# Learned estimates of DFT results for known or invented materials (not first-principles results)

ML-r2SCAN+rVV10 with HSE06 band edges run on LaPrLu₂Se₆ (space group P1̄, triclinic), Se on the Lu site (remark: further charges may be stable; 4f levels left out) finished: acceptor ionization energy (0/−) = 0.8 eV